# Neural-network predictions for possibly hypothetical materials (not first-principles results)

We ran ML-DFT-r2SCAN on Ga4CuRh3Mg2 (space group No. 115) and found that its lowest plasmon is 15.3 eV.

When Bi4Cu2As10S9 (space group No. 129) is calculated with ML-r2SCAN+rVV10, the interband ε2 (1.25 eV) is 12.2.

When ZnIr2Nb (space group No. 225) is calculated with ML-DFT-r2SCAN, the largest spin moment within a sphere is 0.44 μB.

When I4/mmm SrGa4(101) on P63/mmc BN(0001) is calculated with ML-r2SCAN+rVV10 with HSE06 band edges (remark: this method failed a lab check), the hole barrier is 3.80 eV.

When AlCdON (space group No. 29) is calculated with ML-DFT-r2SCAN, the electron polaron binding is 54 meV.

We ran ML-r2SCAN+U shifted to the HSE06 gap on Ba3Fe2Np6O21 (space group C2/c) and found that its birefringence at 589 nm is 0.119.

We ran ML-r2SCAN+rVV10 on ZnSnP2(101) covered by TiN(100) and found that its interface dipole is -1.71 eV.

We ran ML-DFT-r2SCAN on AuMg3Ba (space group No. 11) and found that its reflectance (550 nm) is 68.0 %.